Learned estimates of DFT results.

According to ML-r2SCAN+rVV10 and HSE06, Ca6Zn3CuCl4O8 (C2/c) has an εs of 12.4. At the ML-r²SCAN level, Zr5U8Al6Tc7C9 (P-3) shows a free-carrier plasma frequency of 1.39 eV. At the ML-r²SCAN level, a neutral Ni-site vacancy (V_Ni) in Hf-Ni-Ga compound Hf2Ni6Ga5 (Pm-3) (nickel-rich environment) shows a defect formation energy of 0.91 eV. At the ML-r2SCAN+rVV10 with HSE06 band edges level, the trigonal Te(10-10)/orthorhombic BiNbO4(100) interface shows a valence band lineup (Te measured from BiNbO4) of 2.79 eV.